## In0.3125Ga0.6875As0.5625Sb0.4375/AlP0.75Sb0.25 on In0.9375Al0.0625P(001)
ML-HSE06 + SOC results
remark: this method failed a lab check
conduction band offset (second layer relative to the first layer): 0.06 eV

## In0.1875Ga0.8125As0.5P0.5/AlAs0.8125Sb0.1875 on GaAs(001)
ML-HSE06 + SOC results
remark: this method failed a lab check
valence band offset (first layer relative to the second layer): -0.03 eV

## ScPt3/c-BN(110) Schottky contact
ML-r²SCAN with HSE06 band edges results
remark: this method failed a lab check
φBn: 2.96 eV

## HgZnTe2 (P3m1), Sm incorporated on the Hg sublattice (Sm_{Hg})
ML-r²SCAN+rVV10 with HSE06 band edges results
remark: further charges may be stable; 4f levels left out
charge-state transition level (+/0) referenced to the VBM: 0.78 eV